Surrogate-model predictions

Q: What does ML-estimated r2SCAN+rVV10 give for a lanthanum monotelluride (100) [Fm3̄m]/hafnium(0001) [P6₃/mmc] stack?
A: The work of separation per unit area is 1.82 J m-2.

Q: What does ML-estimated r2SCAN+rVV10 give for thallium(0001) deposited on potassium tantalate (110) (remark: this method failed a lab check: a work of adhesion's change between two substrates)?
A: The interface separation energy is 0.56 J m-2.

Task: estimate the ML-estimated r2SCAN+rVV10 result for a V₆Si₅(011) [Ibam]/IrGe(101) [Pnma] stack.
Answer: work of separation per unit area 3.64 J m-2

Task: estimate the ML-estimated r2SCAN+rVV10 result for Re(0001) on TaN-ended TaN(0001) (ε-TaN structure) (remark: this method has passed no lab check, and failed one on pairs that react).
Answer: interface separation energy 3.42 J m-2

Q: What does ML-estimated r2SCAN+rVV10 give for an YRh₂(111) [Fd3̄m]/titanium(101̄0) [P6₃/mmc] stack?
A: The work of separation per unit area is 4.55 J m-2.

Q: What does ML-estimated r2SCAN+rVV10 give for a cesium fluoride (110) [Fm3̄m]/LiAlSi(110) [F4̄3m] stack?
A: The work of separation per unit area is 0.81 J m-2.

Q: What does ML-estimated r2SCAN+rVV10 give for a LaPd₃(111) [Pm3̄m]/bismuth niobate (010) [Pnna] stack (remark: this method failed a lab check: work of separation)?
A: The work of separation per unit area is 1.8 J m-2.

Q: What does ML-estimated r2SCAN+rVV10 give for an indium nitride (0001)A [P6₃mc]/potassium hexachloropalladate(IV) (111) [Fm3̄m] stack?
A: The work of separation per unit area is 1.2 J m-2.

Q: What does ML-estimated r2SCAN+rVV10 give for a technetium(101̄0) [P6₃/mmc]/niobium nitride (100) [Fm3̄m] stack?
A: The work of separation per unit area is 3.34 J m-2.

Task: estimate the ML-estimated r2SCAN+rVV10 result for a zinc selenide (110) [F4̄3m]/lanthanum tantalate (001) [P2₁/c] stack.
Answer: work of separation per unit area 0.74 J m-2

Task: estimate the ML-estimated r2SCAN+rVV10 result for a cesium bromide (110) [Pm3̄m]/CsAuCl₃(112) [I4/mmm] stack.
Answer: work of separation per unit area 0.19 J m-2

Task: estimate the ML-estimated r2SCAN+rVV10 result for Fm-3m ThSe(100) on P63/mmc Tc(0001).
Answer: work of separation per unit area 2.65 J m-2

Q: What does ML-estimated r2SCAN+rVV10 give for a thorium monoselenide (100) [Fm3̄m]/iridium(110) [Fm3̄m] stack?
A: The work of separation per unit area is 3.85 J m-2.

Q: What does ML-estimated r2SCAN+rVV10 give for a zinc selenide (100) [F4̄3m]/KSnAs(101̄0) [P6₃mc] stack?
A: The work of separation per unit area is 0.58 J m-2.

Q: What does ML-estimated r2SCAN+rVV10 give for a LaPd₃(110) [Pm3̄m]/PdCoO₂(011̄2) [R3̄m] stack?
A: The work of separation per unit area is 2.65 J m-2.

Task: estimate the ML-estimated r2SCAN+rVV10 result for a scandium monosulfide (100) [Fm3̄m]/platinum monogermanide (011) [Pnma] stack.
Answer: work of separation per unit area 1.37 J m-2

Q: What does ML-estimated r2SCAN+rVV10 give for a Pt₃Te₄(0001) [R3̄m]/titanium(III) oxide (0001) [R3̄c] stack?
A: The work of separation per unit area is 1.38 J m-2.

Task: estimate the ML-estimated r2SCAN+rVV10 result for an aluminum(100) [Fm3̄m]/Mo₃Te₄(101̄1) [R3̄] stack.
Answer: work of separation per unit area 0.9 J m-2

Task: estimate the ML-estimated r2SCAN+rVV10 result for a boron subarsenide (011̄2) [R3̄m]/CsAgO(100) [I4/m] stack.
Answer: work of separation per unit area 1.13 J m-2

Task: estimate the ML-estimated r2SCAN+rVV10 result for a dititanium nitride (110) [P4₂/mnm]/Hf₅Ge₃(101̄0) [P6₃/mcm] stack.
Answer: work of separation per unit area 3.59 J m-2

Task: estimate the ML-estimated r2SCAN+rVV10 result for a Zr₂InN(0001) [P6₃/mmc]/NdSF(001) [P4/nmm] stack (remark: this method failed a lab check: work of separation).
Answer: work of separation per unit area 2.51 J m-2

Task: estimate the ML-estimated r2SCAN+rVV10 result for Pm-3m Cu3Au(111) on R-3 In6WO12(0001) (remark: this method failed a lab check: work of separation).
Answer: work of separation per unit area 1.1 J m-2

Q: What does ML-estimated r2SCAN+rVV10 give for a lithium telluride (111) [Fm3̄m]/SiC₂N₄(111) [Pn3̄m] stack?
A: The work of separation per unit area is 0.79 J m-2.

Q: What does ML-estimated r2SCAN+rVV10 give for an iridium(110) [Fm3̄m]/ScNi₂(100) [Fd3̄m] stack?
A: The work of separation per unit area is 5.14 J m-2.